ML-r2SCAN+rVV10 gives Fm-3m TiN(100) on Pm-3n Mo3Ga(100) (remark: this method failed a lab check) a work of separation W$_{sep}$ of 2.53 J m-2.

ML-r2SCAN+rVV10 predicts that CH$_{3}$N$_{5}$OZn [C2/m] has an effective mass of electrons of 3.2 m₀.